Rough figures, taken from calculations and perturbed at random.

Here the (+1/0) defect level above the top of the valence band for F on N's site next to a vacancy of Ga in wurtzite GaN (P63mc) is given by approximate DFT (r2SCAN) as about 0.9 eV.
Here the (+1/0) defect level above the top of the valence band for the In–As complex (In$_{Ga}$–As$_{N}$) in hexagonal gallium(III) nitride is given by approximate DFT (r2SCAN) as about -0.2 eV.
If approximate hybrid DFT (HSE06) is used for the vacancy–vacancy complex (V$_{S}$–V$_{S}$) in zinc-blende ZnS, the resulting (+4/+2) defect level above the top of the valence band is about 0.25 eV.
This section concerns the Zn–Ti complex (Zn$_{Al}$–Ti$_{Al}$) in w-aluminium nitride, whose (0/−1) defect level above the top of the valence band in approximate DFT (r2SCAN) is 4.0 eV.
Result for the H–P complex (H$_{i}$–P$_{Si}$) in β-trisilicon tetranitride, approximate hybrid DFT (HSE06) level, (+2/0) defect level above the top of the valence band: 2.8 eV.
Result for the vacancy–vacancy complex (V$_{O}$–V$_{Hf}$) in hafnon (hafnium orthosilicate) (remark: the host may rearrange around v_Hf–v_O(+3); v_Hf–v_O(+3) may not be converged; the host may rearrange around v_Hf–v_O(+2)), approximate PBE0 level, (+3/+2) defect level above the top of the valence band: 0.89 eV.
The approximate DFT (r2SCAN) functional places the (−2/−3) defect level above the top of the valence band for the Cu–Be complex (Cu$_{Ga}$–Be$_{Ga}$) in ZB gallium(III) arsenide at about 0.84 eV.
With the approximate PBE0 functional, the (−1/−3) defect level above the top of the valence band for Al on Zr's site next to Sr on Zr's site in monoclinic ZrO2 (P21/c) (remark: the host may rearrange around Al_Zr–Sr_Zr(-1)) works out to 2.32 eV.
In the approximate hybrid DFT (HSE06) description of the O–C complex (O$_{i}$–C$_{N}$) in beta-trisilicon tetranitride, the (+1/0) defect level above the top of the valence band is 1.21 eV.
Our approximate DFT (r2SCAN) estimate of the (0/−1) defect level above the top of the valence band for the Na–Na complex (Na$_{Ca}$–Na$_{Ca}$) in fluorite calcium difluoride is about 0.5 eV.
System: O on N's site next to S on N's site in wurtzite GaN (P63mc); functional: approximate hybrid DFT (HSE06); (+2/0) defect level above the top of the valence band: about 3.03 eV.
In approximate hybrid DFT (HSE06), the (0/−1) defect level above the top of the valence band associated with Ta on Hf's site next to Y on Zr's site in HfZrO4 (Pc, an ordered alloy) is about 4.65 eV.
